Estimated by a model fitted to DFT

P2/c GdTaO4(001) on Pbca PdSe2(001) was studied in ML-r²SCAN+rVV10, where its work of interfacial separation equals 0.32 J m⁻².

F-43m CdSe(100) on Ibam Na3AgO2(110) was studied in ML-r²SCAN+rVV10, where its work of interfacial separation equals 1.05 J m⁻².